ML-RPBE gives the (201) surface of Ca2VB2 in P4/mbm an adsorption energy of O by RPBE of -2.66 eV.